Estimates, from a fitted model

ML-estimated Young's modulus [GPa]
Ta0.52Cr0.48C = 426
Fe3.26Ni0.74 = 177
Ti0.885Mo0.056Cr0.056O0.0018 = 112
Fe0.94Co0.06 = 201
Mo5Cu6 = 222
Cr2GeO4 = 170
GeC0.7119O0.3051P0.015 = 104
Ge3Sb2 (P-3m1, no. 164) = 75
Au2B = 93
LuNi3.76O0.24Ga = 182
Rb2PtGe2 = 37.7
Ni5SiB2 = 236
Pt2.98Rh1.02 = 216
BaCdAu2O5 = 96
NIn2 = 92
O8Zn5 = 144